According to ML-r²SCAN, monoclinic Y₂V₄Ge₃C₃ (No. 15) has a resistivity–mean free path product along the best axis of 20.0 ×10⁻¹⁶ Ω m². At the ML-r²SCAN+rVV10 level, orthorhombic CaAcAgOS₂ (No. 63) shows a hole density-of-states effective mass of 1.75 mₑ. According to ML-r²SCAN, orthorhombic V₄IrCo₃ (No. 47) has a log-log slope of magnetic moment versus volume of 2.47. According to ML-r²SCAN+rVV10, trigonal CoS₅ (No. 164) has an elastic modulus of 59 GPa. According to ML-r²SCAN+rVV10, tetragonal Y₉Sc₇Sb₁₃PSe₂ (No. 115) has a transverse elastic wave velocity v_t of 2.77 km/s. At the ML-r²SCAN shifted to the HSE06 gap level, triclinic K₂SrSnF₆ (No. 1) shows an ideal solar cell efficiency for a 0.5 μm thick absorber with direct absorption only of 0.0 %. According to ML-r²SCAN+rVV10, monoclinic Sr₅Sb₂OS (No. 15) has a m_e* (DOS) of 0.54 mₑ. At the ML-r²SCAN+rVV10 level, YGa2Te4 (R-3m) shows a net magnetic moment μ of 0.000 Bohr magnetons per atom.